A fitted model's guesses (not calculations).

CaHfGa2 (P-4m2) by ML-r2SCAN → R at λ = 450 nm 50.1 %
Sc₂MgNi₂ (#127) by ML-r2SCAN → R at λ = 450 nm 54.9 %
MnGa₃Fe₂IrAu₂ (#147) by ML-r2SCAN → R at λ = 450 nm 51.7 %
Ta₃Mo₇ (#12) by ML-r2SCAN → R at λ = 450 nm 57.0 %
HoAl₃Si₈Sb₆Se₂ (#139) by ML-r2SCAN → R at λ = 450 nm 45.9 %
Sr₂IrZnNi (#123) by ML-r²SCAN+rVV10 → R at λ = 450 nm 44.7 %
LaMgZn₂In₂ (#156) by ML-r2SCAN → R at λ = 450 nm 60.6 %
BaScAg₆ (#12) by ML-r2SCAN → R at λ = 450 nm 50.4 %
Rh₂AuV (#225) by ML-r2SCAN → R at λ = 450 nm 68.0 %
Co3AsPPd (Pmc21) by ML-r2SCAN → R at λ = 450 nm 46.9 %
ZrTaAuC (#160) by ML-r2SCAN → R at λ = 450 nm 44.6 %
V₃AuZrTi (#164) by ML-r2SCAN → R at λ = 450 nm 54.7 %
Ca₈Pt₂Rh (#12) by ML-r2SCAN → R at λ = 450 nm 43.4 %
Ba₂Sc₂Si₂O (#139) by ML-r²SCAN+rVV10 → R at λ = 450 nm 38.0 %
BaPt₂Au (#194) by ML-r2SCAN → R at λ = 450 nm 43.2 %
TbAs (#33) by ML-r²SCAN+rVV10 → R at λ = 450 nm 35.5 %
Sc₃Ir₂Zn₃ (#189) by ML-r2SCAN → R at λ = 450 nm 51.3 %
Ni₃Sn₂S₂ (#199) by ML-r2SCAN → R at λ = 450 nm 45.2 %
YMg3Zn4 (P4/mmm) by ML-r2SCAN → R at λ = 450 nm 66.7 %
CaPd₃ (#221) by ML-r2SCAN → R at λ = 450 nm 48.5 %
Y₃Zn₃Al₈ (#71) by ML-r2SCAN → R at λ = 450 nm 62.5 %
Y₅Rh₄In (#123) by ML-r2SCAN → R at λ = 450 nm 39.2 %
TiZr₂B₆ (#191) by ML-r2SCAN → R at λ = 450 nm 49.7 %
K₃CdF₆ (#225) by ML-r2SCAN → R at λ = 450 nm 5.1 %